Crystal; Space group; System; Method; Remark; Result
bilayer ZnPSe3; -; -; ML-r²SCAN+rVV10; this method failed a lab check; work of separation 0.260 J/m²
RuLaK7Sb7O24; No. 160; -; ML-r²SCANh; -; formation energy -1.82 eV per atom
Cs2Bi4Se7; P21/m; (001) surface; ML-r²SCAN; -; ionization potential 5.04 eV
amorphous silicon zirconium oxynitride (Si0.83Zr0.17O0.511N0.992); -; -; ML-r²SCAN; a learned potential made the glass; static dielectric constant 9.7